README: all listed values are machine-learned estimates of what the stated method would give and should not be cited as calculations or measurements. Some random noise has been added.

For interstitial silver at the junction of a-Ta0.8Zr0.2O2.4 and SiGe3(001) (remark: an idealized interface; a learned potential made the glass), the segregation energy (final minus initial energy as the dopant leaves the semiconductor interior for the best interface site) at the surrogate r2SCAN meta-GGA level of theory is -1.7 eV.
The interface segregation energy obtained with surrogate r2SCAN meta-GGA for an interstitial manganese atom at the plane of contact between a-Si0.7Ge0.3O2 and Si(001) (remark: an idealized interface; a learned potential made the glass) is about -0.16 eV.
Using surrogate r2SCAN meta-GGA, we find that the segregation energy (best interface site versus semiconductor bulk, negative values favour pile-up) for substitutional indium on the Si site located at the Si(110)/Pd (fcc) boundary (remark: an idealized interface) is about -2.2 eV.
The table lists the surrogate r2SCAN meta-GGA segregation energy (best interface site versus semiconductor bulk, negative values favour pile-up) for aluminum at an interstitial site in the interfacial region of Nb3Ga/Si(111) (remark: an idealized interface) as -3.19 eV.
At the surrogate r2SCAN meta-GGA level, the segregation energy per atom (most stable interface position minus a position inside the semiconductor) for substitutional selenium on the Si site at an interface site in the IrGe/SiGe(110) stack (remark: an idealized interface) is -2.6 eV.
In the case of an interface between HfZn2 and Si(110) containing one cobalt atom in an interstitial position (remark: an idealized interface), the segregation energy per atom (most stable interface position minus a position inside the semiconductor) from surrogate r2SCAN meta-GGA is about -2.7 eV.
The surrogate r2SCAN meta-GGA value of the minimum segregation energy (interface minus semiconductor interior, at the most favourable site) for interstitial scandium at the HfW2 (relaxed from COD 1538989)/Si(110) interface (remark: an idealized interface) is -2.0 eV.
Note on the Al/SiGe(001) heterointerface hosting one zinc atom in place of a host Si atom (remark: an idealized interface): segregation energy (minimum dopant energy over interface sites minus its energy within the semiconductor) with surrogate r2SCAN meta-GGA is -0.3 eV.
The surrogate r2SCAN meta-GGA data give the interfacial dopant segregation energy for the Cd/Si(001) heterointerface hosting the Ag_i defect (remark: an idealized interface) as -1.9 eV.
For a system consisting of the Te_Si substitutional defect placed at the a-Zn0.7Zr0.3O1.3-on-Si(001) interface (remark: an idealized interface; a learned potential made the glass), the surrogate r2SCAN meta-GGA bulk-to-interface segregation energy is -0.5 eV.
The surrogate r2SCAN meta-GGA value of the solute segregation energy (energy with the dopant at its preferred interface site less that with it in the semiconductor) for the NbSi2 (CrSi2 type)/Ge(110) interface with one sulfur atom in an interstitial position (remark: an idealized interface) is -3.9 eV.
With exchange and correlation described by surrogate r2SCAN meta-GGA, the minimum segregation energy (interface minus semiconductor interior, at the most favourable site) for carbon on the Ge sublattice located at the Ge(001)/ErGa3 boundary (remark: an idealized interface) is about -1.24 eV.
In the surrogate r2SCAN meta-GGA description of Mo3Si on Si(111) with the ruthenium interstitial at the interface (remark: an idealized interface), the segregation energy (negative when the best interface site is more stable than a site inside the semiconductor) is about -1.7 eV.
Surrogate r2SCAN meta-GGA predicts the best-site segregation energy (interface minus semiconductor interior) for a substitutional beryllium atom at the interface that Si(001) forms with YIn3 (relaxed from COD 1539399) (remark: an idealized interface) to be about -1.79 eV.
